ML estimates (not calculations)

With ML-r2SCAN meta-GGA, we obtain for the (10-11) facet of hexagonal FeNi2 (space group P6_3/mmc) a WF of 4.55 eV.

With ML-r²SCAN+rVV10, we obtain for the (10-10) facet of hexagonal NbZrSe2 (space group P-6m2) a WF of 4.09 eV.

Calculations on the (11-22) surface of La2PtInGaCu3 (space group P-6m2) with ML-r²SCAN+rVV10 yield a WF of 3.55 eV.

With ML-r2SCAN meta-GGA, we obtain for the (001) facet of tetragonal AlFePt2 (space group I4/mmm) a WF of 4.36 eV.